At the ML-r²SCAN+U level, monoclinic CaAcMnSbO₆ (space group Pc) shows an electron effective mass of 0.47 mₑ. At the ML-r2SCAN level, monoclinic ZnGe₆Te₄Pt₃ (space group Cc) shows an electron effective mass of 0.32 mₑ. According to ML-r²SCAN+rVV10, without spin-orbit coupling, over all directions, triclinic LuTl₂BiPd₃Se₇ (space group P-1) has an electron effective mass of 0.43 mₑ. According to ML-r²SCAN+rVV10, monoclinic KCa₃Cl₇·4H₂O (space group P2₁/m) has an electron effective mass of 0.46 mₑ. At the ML-r²SCAN+rVV10 level, monoclinic K₃Sr₂NpSe₆ (space group C2/m) shows an electron effective mass of 4.6 mₑ. At the ML-r²SCAN+rVV10 level, monoclinic Ba₆BiP₂I₃ (space group C2/m) shows an electron effective mass of 0.47 mₑ. At the ML-r²SCAN+rVV10 level, K3SbS4 (space group I-4m2) shows an electron effective mass of 0.87 mₑ. At the ML-r²SCAN+rVV10 level, C8H4Cl3N (space group P21/c) shows an electron effective mass of 5.2 mₑ. According to ML-r2SCAN, Cu4NiBi2S7 (space group P1) has an electron effective mass of 1.91 mₑ. At the ML-r2SCAN level, CsLiBeS2 (space group C2) shows an electron effective mass of 0.62 mₑ. According to ML-r2SCAN, cubic Si₃₁C₃₃ (space group P-43m) has an electron effective mass of 0.37 mₑ. According to ML-r2SCAN, triclinic Cs₂Ca₂F₇ (space group P-1) has an electron effective mass of 16.6 mₑ. At the ML-r²SCAN+rVV10 level, tetragonal Mg₂HgBe₂Se₅ (space group I-4m2) shows an electron effective mass of 0.236 mₑ. According to ML-r²SCAN+U+rVV10, TlSnVCl6 (space group C2) has an electron effective mass of 8.2 mₑ. At the ML-r²SCAN+U level, Cr7TiO12 (space group P1) shows an electron effective mass of 6.3 mₑ. At the ML-r2SCAN level, tetragonal BaAc₂ZnO₅ (space group I4/mcm) shows an electron effective mass of 0.73 mₑ.